Surrogate-model predictions

We ran ML-predicted r2SCAN+rVV10 on P4/mmm MnIr(112) on F-43m ScNiSb(110) (remark: this method failed a lab check: work of separation) and found that its separation work is 3.1 J/m².
When Pm-3m NdZn(110) on P-3m1 CaCd2As2(0001) is calculated with ML-predicted r2SCAN+rVV10 (remark: this method failed a lab check: work of separation), the separation work is 1.5 J/m².
We ran ML-predicted r2SCAN+rVV10 on an orthorhombic TaNi₃ (100)/trigonal SiO₂ (011̄1) junction (remark: this method failed a lab check: work of separation) and found that its separation work is 2.3 J/m².
We ran ML-predicted r2SCAN+rVV10 on an orthorhombic Zr₃AlN (021)/cubic TiC (100) junction and found that its separation work is 3.4 J/m².
When a tetragonal MnGa (001)/cubic LiI (100) junction is calculated with ML-predicted r2SCAN+rVV10 (remark: this method failed a lab check: work of separation), the separation work is 0.6 J/m².
We ran ML-predicted r2SCAN+rVV10 on a tetragonal Sn (101)/rhombohedral Zr₃O (101̄1) junction and found that its separation work is 2.7 J/m².
When a fcc Pd (100)/monoclinic Ni₃Sn₄ (201̄) junction is calculated with ML-predicted r2SCAN+rVV10, the separation work is 3.3 J/m².
When a FeB-type ZrGe (010)/trigonal SrMg₂N₂ (101̄1) junction is calculated with ML-predicted r2SCAN+rVV10 (remark: this method failed a lab check: work of separation), the separation work is 1.4 J/m².
We ran ML-predicted r2SCAN+rVV10 on an α-Al (100)/tetragonal AgAlS₂ (110) junction (remark: this method failed a lab check: work of separation) and found that its separation work is 0.8 J/m².
When Cu3Au(111) on V-ended V3Si(111) (A15 structure) is calculated with ML-predicted r2SCAN+rVV10 (remark: this method has passed no lab check, and failed one on pairs that react), the ideal work of separation (W_sep) is 3.5 J/m².
When Pm-3m LaPb3(100) on I4/mmm Y2BiO2(001) is calculated with ML-predicted r2SCAN+rVV10, the separation work is 1.9 J/m².
We ran ML-predicted r2SCAN+rVV10 on P4/mmm NbIr(110) on I4/mmm Ca2ZnN2(001) (remark: this method failed a lab check: work of separation) and found that its separation work is 2.4 J/m².
When an orthorhombic Gd₃NbO₇ (010)/orthorhombic Bi₂GeO₅ (100) junction is calculated with ML-predicted r2SCAN+rVV10, the separation work is 1.5 J/m².
When P-3m1 Ta2C(01-11) on Ia-3 Pr2O3(110) is calculated with ML-predicted r2SCAN+rVV10 (remark: this method failed a lab check: work of separation), the separation work is 1.9 J/m².
We ran ML-predicted r2SCAN+rVV10 on P63/mmc AlTi4N3(0001) on Fm-3m Li3Sb(111) (remark: this method failed a lab check: work of separation) and found that its separation work is 1.6 J/m².
When Pmn21 Cu3PSe4(010) on I4/mcm SrS2(100) is calculated with ML-predicted r2SCAN+rVV10, the separation work is 0.9 J/m².
We ran ML-predicted r2SCAN+rVV10 on Pmmn Ag3Sn(001) on R-3m KDyS2(10-11) (remark: this method failed a lab check: work of separation) and found that its separation work is 0.6 J/m².
When an orthorhombic RuB₂ (110)/tetragonal TiAl₃ (001) junction is calculated with ML-predicted r2SCAN+rVV10, the separation work is 4.4 J/m².
When Fm-3m LaH2(111) on R-3m PtTe(0001) is calculated with ML-predicted r2SCAN+rVV10, the separation work is 2 J/m².
We ran ML-predicted r2SCAN+rVV10 on a cubic BaZrO₃ (110)/orthorhombic Sc₂Te₃ (001) junction and found that its separation work is 1.5 J/m².
When a cubic SrTl (100)/AuCu3-type TmIn₃ (100) junction is calculated with ML-predicted r2SCAN+rVV10, the separation work is 1.5 J/m².
When an orthorhombic BaGeO₃ (001)/trigonal SrMg₂As₂ (101̄1) junction is calculated with ML-predicted r2SCAN+rVV10, the separation work is 0.7 J/m².
We ran ML-predicted r2SCAN+rVV10 on Pnma ZrGe(001) on P-3m1 CaMg2Sb2(0001) (remark: this method failed a lab check: work of separation) and found that its separation work is 1.3 J/m².
When a cubic TaIr₃ (111)/tetragonal SnO₂ (101) junction is calculated with ML-predicted r2SCAN+rVV10 (remark: this method failed a lab check: work of separation), the separation work is 3.1 J/m².
We ran ML-predicted r2SCAN+rVV10 on W (110) on W₂B (101) (remark: this method has passed no lab check, and failed one on pairs that react) and found that its ideal work of separation (W_sep) is 5.7 J/m².
When Cu (001) on TaN-ended Ta₂N (112̄1) is calculated with ML-predicted r2SCAN+rVV10 (remark: this method has passed no lab check, and failed one on pairs that react), the ideal work of separation (W_sep) is 3.4 J/m².
We ran ML-predicted r2SCAN+rVV10 on an antifluorite Rh₂P (111)/MAX-phase Ti₂GaN (0001) junction and found that its separation work is 4.6 J/m².
We ran ML-predicted r2SCAN+rVV10 on a bcc Cs (110)/tetragonal W₅Si₃ (101) junction and found that its separation work is 1 J/m².
When a δ-Ni₂Si (100)/orthorhombic CaAg (111) junction is calculated with ML-predicted r2SCAN+rVV10, the separation work is 2.5 J/m².
We ran ML-predicted r2SCAN+rVV10 on a cubic CoAl (110)/orthorhombic CaTiO₃ (001) junction (remark: this method failed a lab check: work of separation) and found that its separation work is 1.2 J/m².
We ran ML-predicted r2SCAN+rVV10 on P63/mmc WSe2(0001) on R-3m RbLaS2(10-14) and found that its separation work is 0.3 J/m².
When a tetragonal Ta₅Ge₃ (101)/tetragonal Mo₅Si₃ (101) junction is calculated with ML-predicted r2SCAN+rVV10, the separation work is 5.6 J/m².